Surrogate-model predictions for possibly hypothetical materials

In$_{2}$GaAs$_{3}$ [No. 119] | ML-r2SCAN+rVV10 | hole mass: 0.38 m₀
RbTlRhF6 [#149] | ML-r2SCAN | hole mass: 19.5 m₀